Learned estimates of DFT results for materials that may not exist

orthorhombic CaZrO₃(001)/cubic Cu₃NbSe₄(110) / ML-r2SCAN+rVV10 with HSE06 band edges / valence band offset ΔEv (positive if lower in the substrate): -2.18 eV
orthorhombic AlTaO₄ (aluminum orthotantalate) (Pbcn, #60), Cl on the O site / ML-r2SCAN with HSE06 band edges (remark: further charges may be stable) / (0/−) level relative to the valence band maximum: 4.82 eV
KSrYH6 (P3) / ML-r2SCAN / effective hole mass: 2.51 m_0
zircon-type ZrSiO₄(100)/chalcopyrite CuInTe₂(001) junction / ML-r2SCAN+rVV10 (remark: this method failed a lab check) / work of separation W_sep: 0.43 J/m2
Ge₂₀.₅Y₁₅.₄O₆₄.₁ glass / ML-r2SCAN (remark: a learned potential made the glass) / predicted band gap (tail states included): 3.87 eV
Ga₀.₆₈₇₅In₀.₃₁₂₅As/Ga₀.₅₆₂₅Al₀.₄₃₇₅As heterojunction on GaAs(001) / ML-HSE06 + SOC (remark: this method failed a lab check) / valence band offset ΔEv (positive if lower in the second layer): 0.38 eV
Rb2NaDy3Ni3W3O18 (P21) / ML-HSE06 (remark: 4f levels left out) / predicted band-gap energy: 4.16 eV
hexagonal ScWP₂ (P6₃/mmc, #194), pair of W_Sc and Sc_W antisite defects, charge: 0 / ML-r2SCAN / swap energy ΔE_swap for two nearby atoms: 2.34 eV
tetragonal NdOBr(001)/orthorhombic CuSbS₂(001) junction / ML-r2SCAN+rVV10 (remark: this method failed a lab check) / work of separation W_sep: 0.26 J/m2
tetragonal Zr₁₀RhSb₅ (I422, #97), pair of Zr_Rh and Rh_Zr antisite defects, charge: 0 / ML-r2SCAN / swap energy ΔE_swap for two nearby atoms: 1.48 eV
Ca4Sc3Sn3GeP (P-4m2) / ML-r2SCAN / bulk modulus K: 50.5 GPa
a-B₀.₇Al₀.₃O₁.₅/Si / ML-r2SCAN with hybrid band edges, after melting in r2SCAN (remark: this method failed a lab check) / conduction-edge offset (insulator relative to the semiconductor): 2.95 eV
Y3RhIr2Sn3 (P-62m) / ML-r2SCAN / bulk modulus K: 124 GPa
monoclinic ZnCd₂S₃ (Cc, #9), Tm on the Zn site / an ML model of the study of a defect (r2SCAN+rVV10, against HSE06's band edges) (remark: further charges may be stable) / defect formation energy E_f (EF at midgap, most favorable chemical potentials): 0.58 eV
rhombohedral KNi₄O₈ (R3̄m, #166) / ML-r2SCAN+U, with HSE06's ε∞ / ε(0): 8.6
Mg8MnIn7F40 (C2) / ML-r2SCAN / shear elastic modulus: 40.3 GPa
trigonal Pr₂O₃(0001)/tetragonal InGaP₂(001) [zincblende (100)] / ML-r2SCAN+rVV10 with HSE06 band edges (remark: 4f levels left out) / valence band offset ΔEv (positive if lower in the substrate): -2.33 eV
C49 ZrSi₂(010)/InSe(0001) (P6̄m2) junction / ML-r2SCAN+rVV10 (remark: this method failed a lab check) / work of separation W_sep: 1.21 J/m2
tetragonal CuMnAs(001)/tetragonal CdZnTe₂(001) [zincblende (100)] junction, coincidence cell 2 / ML-r2SCAN+rVV10 (remark: this method failed a lab check) / work of separation W_sep: 1.41 J/m2
tetragonal AgHg₂AlS₄ (I4̄2m, #121), Sm on the Hg site / ML-r2SCAN with HSE06 band edges (remark: further charges may be stable; 4f levels left out) / (+/0) level relative to the valence band maximum: 1.54 eV
tetragonal Mn₂TiO₄ (manganese orthotitanate) (P4₃22, #95), O vacancy diffusion, ion charge: -2, path: the easiest / ML-HSE06 on a learned potential's paths / diffusion energy barrier: 0.67 eV
Mo₃Ge on β-Ga₂O₃(100) / ML-r2SCAN with HSE06 band edges (remark: this method failed a lab check) / n-type Schottky barrier height: 0.45 eV
monoclinic GaV₃O₉ (C2/c, #15) / ML-r2SCAN / r2SCAN electronic dielectric constant: 3.85
cubic PaOs₃ (Pm3̄m, #221) / ML-PBEsol + SOC / room-temperature resistivity: 17.5 μΩ·cm
trigonal SrI₂ (strontium diiodide) (P3̄m1, #164), (101̄0) surface / ML-r2SCAN+rVV10 / ionization energy: 6.72 eV
amorphous Zr70Ga22Sb8 oxide / ML-r2SCAN+rVV10 (remark: a learned potential made the glass) / density: 5.49 g/cc
AgYSnS4 (I-4) / ML-r2SCAN+rVV10 / electron band mass: 0.65 m_0
Sn₂₄.₅Ti₅.₁Al₄.₄O₆₅.₉ glass / ML-r2SCAN with HSE06's shift (remark: a learned potential made the glass; this method failed a lab check) / predicted Tauc gap energy ET: 3.05 eV
LaRhS3 (Pnma) / ML-r2SCAN / electronic contribution to the dielectric constant: 13.1
monoclinic CaAl₂SiS₆ (P2₁/c, #14) / ML-HSE06 / electronic contribution to the dielectric constant: 4.35
trigonal CsGaMo₂O₈ (P3̄m1, #164) / ML-r2SCAN / electron band mass: 5.4 m_0
cubic Cs₂TlMoF₆ (111) surface (Fm3̄m, #225), from the bulk band edges / ML-r2SCAN+U / ionization energy: 4.18 eV